Compound & Space group & Case & Theory & Result \\
\hline
orthorhombic GaMg₂Nb₄(130) slab & #63 & - & an ML model of the study of adsorption in HSE06 (starting from r2SCAN's structures) & hybrid-DFT (HSE06) adsorption energy for *O -2.6 eV \\
Fe3Pd5 & Cmmm & (221) surface & ML-RPBE & E_ad of H using RPBE -0.3 eV \\
hexagonal GaLa₃NiO₇(10-10) slab & #173 & - & ML-r2SCAN & ΔE_NH₃* (r2SCAN) -1.2 eV \\
orthorhombic In₄Mg₅Sn₂(031) slab & #55 & - & an ML model of the study of adsorption in HSE06+D4 (starting from r2SCAN's structures) & adsorption energy E_ads of CO calculated using HSE06 with the D4 dispersion correction -0.6 eV \\
hexagonal CCr₂Ru(10-10) slab & #194 & - & an ML model of the study of adsorption in HSE06 (starting from r2SCAN's structures) & ΔE_ads(CO) at the HSE06 level -2.2 eV \\
rhombohedral O₁₉Ru₆Tl₄(2-1-13) slab & #146 & - & an ML model of the study of adsorption in HSE06 (starting from r2SCAN+rVV10's structures) & hybrid-DFT (HSE06) adsorption energy for *H -1.8 eV \\
rhombohedral germanium carbide(11-20) slab & #160 & - & an ML model of the study of adsorption in HSE06+D4 (starting from r2SCAN's structures) & HSE06-D4 E_ad of H -1.1 eV \\
orthorhombic Ni₂TaTe₂(001) slab & #62 & - & ML-r2SCAN & ΔE_CO* (r2SCAN) -0.2 eV \\
Sc2IrNi & P4/mmm & (110) surface & an ML model of the study of adsorption in HSE06 (starting from r2SCAN's structures) & ΔE_ads(OH) at the HSE06 level -1.8 eV \\
trigonal HfRu₃Zr₂(0001) slab & #164 & - & ML-RPBE & E_ad of N using RPBE -1.2 eV \\
tetragonal CuLi₂Sn₄(110) slab & #139 & - & an ML model of the study of adsorption in HSE06 (starting from r2SCAN's structures) & hybrid-DFT (HSE06) adsorption energy for *O 0.0 eV \\
monoclinic Co₅Fe₂Pt₅(001) slab & #12 & - & ML-RPBE & OH adsorption energy (RPBE) 0.3 eV \\
tetragonal niobium monoboride(112) slab & #141 & - & an ML model of the study of adsorption in HSE06+D4 (starting from r2SCAN's structures) & adsorption energy E_ads of OH calculated using HSE06 with the D4 dispersion correction -1.5 eV \\
rhombohedral O₃Os₂P₂Ti₁₁(0001) slab & #166 & - & ML-r2SCAN & ΔE_OOH* (r2SCAN) 1.7 eV \\
orthorhombic Mg₅Ni₂Si₃Zr(010) slab & #65 & - & an ML model of the study of adsorption in HSE06 (starting from r2SCAN's structures) & hybrid-DFT (HSE06) adsorption energy for *N -0.5 eV \\
Sr3ZnSn2 & P312 & (0001) surface & ML-r2SCAN & energy of oxygen adsorption with the regularized-restored SCAN (r²SCAN) functional -1.3 eV \\